| formula | space group | theory | mean sound speed [km/s] |
|---|---|---|---|
| NbRh2Pt2 | C2/m | ML-DFT-r2SCAN | 3.06 |
| AlAu$_{2}$La | Pnma | ML-DFT-r2SCAN | 1.74 |
| CuMg4Zn5 | P4/mmm | ML-DFT-r2SCAN | 2.54 |
| HgCaSe2 | P-4m2 | ML-DFT-r2SCAN | 1.41 |
| La2Y5Hf6N15 | C2/m | ML-DFT-r2SCAN | 4.10 |
| Ba2SrPt4Rh3 | P-4m2 | ML-DFT-r2SCAN | 2.09 |
| Al$_{2}$CoFeGa$_{2}$Ir$_{2}$ | P$\bar{4}$m2 | ML-DFT-r2SCAN | 3.28 |
| CuPtZn$_{6}$ | R$\bar{3}$m | ML-DFT-r2SCAN | 2.15 |
| Ag$_{6}$BaK$_{5}$Te$_{5}$ | P$\bar{1}$ | ML-DFT-r2SCAN | 1.78 |
| CaO$_{2}$Zn | Pna2$_{1}$ | ML-DFT-r2SCAN | 2.44 |
| Y15Co4Ir3Rh2 | Pbam | ML-DFT-r2SCAN | 2.18 |
| Zr6PdBi2 | P-62m | ML-DFT-r2SCAN | 2.85 |
| CaAuIn | P63/mmc | ML-DFT-r2SCAN | 1.99 |
| Ti4Al12In5Ga15Sn4 | I4mm | ML-DFT-r2SCAN | 2.75 |
| AsRh$_{4}$Zr$_{3}$ | I4/mmm | ML-DFT-r2SCAN | 2.19 |
| OZr$_{3}$ | R$\bar{3}$m | ML-DFT-r2SCAN | 3.47 |